Predictions of a model fitted to DFT for known or invented materials (not simulated directly):

Q: What does ML-PBEsol give for CoIr₃ in P6̄m2?
A: The room-temperature resistivity is 12 micro-ohm cm.

Task: estimate the ML-r²SCAN result for Ba₄ZnSi₃ in Amm2.
Answer: room-temperature resistivity 146 micro-ohm cm

Q: What does ML-r²SCAN give for Ti₄AlCO₂ in Cmm2?
A: The room-temperature resistivity is 51 micro-ohm cm.

Q: What does ML-r²SCAN give for ZrSc₅N₅ in Pmc2₁?
A: The room-temperature resistivity is 28 micro-ohm cm.

Task: estimate the ML-PBEsol + spin-orbit coupling result for ZrPd₂Zn in Pmmn.
Answer: room-temperature resistivity 27 micro-ohm cm

Task: estimate the ML-r²SCAN result for CaScSi2B12Pt2 in P3m1.
Answer: room-temperature resistivity 32 micro-ohm cm

Task: estimate the ML-r²SCAN result for Sr₂ZnIn₃ in Cm.
Answer: room-temperature resistivity 34 micro-ohm cm

Task: estimate the ML-PBEsol result for RhTa3S6 in P21/m.
Answer: room-temperature resistivity 164 micro-ohm cm

Q: What does ML-r²SCAN give for Zr₁₃Be₆Co₆C₈ in Immm?
A: The room-temperature resistivity is 65 micro-ohm cm.

Q: What does ML-r²SCAN give for Sc9Ti2AsSe9S4 in C2/m?
A: The room-temperature resistivity is 83 micro-ohm cm.

Task: estimate the ML-PBEsol result for Pd₅Pt₄ in I4/mmm.
Answer: room-temperature resistivity 10 micro-ohm cm

Q: What does ML-r²SCAN give for FeCo₂Sb₆ in Pnnm?
A: The room-temperature resistivity is 43 micro-ohm cm.

Task: estimate the ML-r²SCAN result for Ca₂LaRh in Cmcm.
Answer: room-temperature resistivity 66 micro-ohm cm

Q: What does ML-PBEsol give for Si₃Se₄ in R3̄m?
A: The room-temperature resistivity is 49 micro-ohm cm.

Task: estimate the ML-PBEsol result for Ni₃Pt₄In in I4/mmm.
Answer: room-temperature resistivity 13 micro-ohm cm

Task: estimate the ML-r²SCAN result for ScAl3 in P63/mmc.
Answer: room-temperature resistivity 11 micro-ohm cm